Neural-network predictions for materials that may not exist

With ML-r2SCAN+rVV10 with HSE06 band edges, we obtain for VB2(10-11) on top of InTaO4(010) (remark: this method failed a lab check) an n-type barrier height of 1.46 eV.
Calculations on HfSi(001) on top of Rb2Se3(110) with ML-r2SCAN+rVV10 with HSE06 band edges (remark: this method failed a lab check) yield an n-type barrier height of 0.76 eV.
Calculations on PdAs2(100) on top of TiPtSn(110) with ML-r2SCAN+rVV10 with HSE06 band edges (remark: this method failed a lab check) yield an n-type barrier height of 0.73 eV.
Calculations on Zr5Al3C(0001) on top of ZnTe(111)B, coincidence cell 2 with ML-r2SCAN+rVV10 with HSE06 band edges (remark: this method failed a lab check) yield an n-type barrier height of 1.10 eV.
Calculations on Co2B(211) on top of AlInAs2(112) [zincblende (110)] with ML-r2SCAN+rVV10 with HSE06 band edges (remark: this method failed a lab check) yield an n-type barrier height of 0.42 eV.
Calculations on Ti2AlC(0001) on top of Na2O(110) with ML-r2SCAN+rVV10 with HSE06 band edges (remark: this method failed a lab check) yield an n-type barrier height of 0.04 eV.
With ML-r2SCAN+rVV10 with HSE06 band edges, we obtain for ThN(100) on top of CaF2(110), coincidence cell 2 (remark: this method failed a lab check) an n-type barrier height of 1.56 eV.
Calculations on P63/mmc NiSb(10-10) on P63/mmc YCuO2(11-20) with ML-r2SCAN+rVV10 with HSE06 band edges (remark: this method failed a lab check) yield an n-type barrier height of 2.56 eV.
Calculations on Ta2B(001) on top of K2Se3(010) with ML-r2SCAN+rVV10 with HSE06 band edges (remark: this method failed a lab check) yield an n-type barrier height of 0.17 eV.
With ML-r2SCAN+rVV10 with HSE06 band edges, we obtain for P4/nmm TaMoN(001) on Ia-3 La2O3(110) (remark: this method failed a lab check) an n-type barrier height of 0.94 eV.
With ML-r2SCAN+rVV10 with HSE06 band edges, we obtain for ScSi(001) on top of monoclinic HfO2(111), coincidence cell 2 (remark: this method failed a lab check) an n-type barrier height of 1.17 eV.
With ML-r2SCAN+rVV10 with HSE06 band edges, we obtain for TiB(101) on top of HgCdTe2(112) [zincblende (110)] (remark: this method failed a lab check) an n-type barrier height of -0.40 eV.
Calculations on Ag(111) on top of CaAl4O7(110), coincidence cell 2 with ML-r2SCAN+rVV10 with HSE06 band edges (remark: this method failed a lab check) yield an n-type barrier height of 2.77 eV.
Calculations on Ni3Se2(10-11) on top of K3Sb(0001) with ML-r2SCAN+rVV10 with HSE06 band edges (remark: this method failed a lab check) yield an n-type barrier height of 0.42 eV.
With ML-r2SCAN+rVV10 with HSE06 band edges, we obtain for MoSi2(101) on top of AlTaO4(001), coincidence cell 2 (remark: this method failed a lab check) an n-type barrier height of 0.60 eV.
Calculations on Fe3Si(111) on top of AgAlSe2(101) with ML-r2SCAN+rVV10 with HSE06 band edges (remark: this method failed a lab check) yield an n-type barrier height of 0.85 eV.
Calculations on Hf(10-10) on top of SrSe(100) with ML-r2SCAN+rVV10 with HSE06 band edges (remark: this method failed a lab check) yield an n-type barrier height of 0.28 eV.
Calculations on P63/mmc MnAs(10-10) on Ia-3 Dy2O3(110) with ML-r2SCAN+rVV10 with HSE06 band edges (remark: this method failed a lab check; 4f levels left out) yield an n-type barrier height of 2.11 eV.
Calculations on HfSiS(001) on top of AlPO4(0001) with ML-r2SCAN+rVV10 with HSE06 band edges (remark: this method failed a lab check) yield an n-type barrier height of 3.56 eV.
With ML-r2SCAN+rVV10 with HSE06 band edges, we obtain for TiAl(101) on top of SrTiO3(110), coincidence cell 2 (remark: this method failed a lab check) an n-type barrier height of 0.03 eV.
Calculations on body-centered cubic W(100) on top of Sb2Te3(0001) with ML-r2SCAN+rVV10 with HSE06 band edges (remark: this method failed a lab check) yield an n-type barrier height of -0.09 eV.
Calculations on P63/mmc Ta2AlC(0001) on Pnma LaInO3(100) with ML-r2SCAN+rVV10 with HSE06 band edges (remark: this method failed a lab check) yield an n-type barrier height of 0.70 eV.
Calculations on Pnnm NiSb2(110) on Fm-3m CaF2(111), fit 2 with ML-r2SCAN+rVV10 with HSE06 band edges (remark: this method failed a lab check) yield an n-type barrier height of 4.10 eV.
With ML-r2SCAN+rVV10 with HSE06 band edges, we obtain for Co2FeAl(100) on top of rhombohedral Al2O3(0001) (remark: this method failed a lab check) an n-type barrier height of 4.00 eV.